At the ML-r2SCAN+rVV10 level, a film of SmSF(001) on K(110), coincidence cell 2 (remark: this method failed a lab check) shows an ideal work of separation (W_sep) of 0.65 J/m2.
At the ML-r2SCAN+rVV10 level, Pbcn FeAl3Si2(100) on P63/mmc Ta4AlC3(0001) (remark: this method failed a lab check) shows an ideal work of separation (W_sep) of 3.85 J/m2.
According to ML-r2SCAN+rVV10, a film of YF3(010) on BAs(110) (remark: this method failed a lab check) has an ideal work of separation (W_sep) of 0.34 J/m2.
At the ML-r2SCAN+rVV10 level, a film of TiC(100) on Al(100) (remark: this method failed a lab check) shows an ideal work of separation (W_sep) of 2.24 J/m2.